Compound & Theory & Remark & Effective workfunction Φ$_{eff}$ [eV] \\
\hline
interface between Zn$_3$V and a-ZrO$_2$ & ML-r2SCAN & a learned potential made the glass; this method failed a lab check & 3.92 \\